Predictions of a model fitted to DFT for real and hypothetical materials:

Q: What does ML-r2SCAN shifted to the HSE06 gap + SOC give for rhombohedral N4UZn3 (R-3)?
A: The lowest photon energy with direct absorption coefficient α_dir ≥ 1 μm⁻¹ is 2.39 eV.

Q: What does ML-r2SCAN+U shifted to the HSE06 gap give for triclinic Ba7CaO17Ti6 (P1)?
A: The lowest photon energy with direct absorption coefficient α_dir ≥ 1 μm⁻¹ is 1.47 eV.